Estimates, from a fitted model

# ML-estimated band gap energy [eV]
Au3Bi4La3 is 0.11
Ga2HgK12Se10 is 2.39
TlIn0.3Y0.7Te2 is 0.86
AgIn0.98Sn0.02O2 is 2.76
Cs0.9Ag0.1F is 5.68
Ca3Si4Te3O20 is 5.07
PRhTe is 0.74
FeO9Sr3Ta2 is 2.07